Surrogate-model predictions

## quartz (SiO2) (P3221), extra, interstitial hydrogen atom beside a strontium atom occupying a silicon site
ML-HSE06 results
remark: shallow levels aren't counted
transition level above valence band (+1/0): 1.59 eV

## 4H-SiC (P63mc), As substituting for C directly beside one Cl atom in place of a host C atom
estimated HSE06 results
remark: shallow levels aren't counted
transition level above valence band (+2/+1): 2.3 eV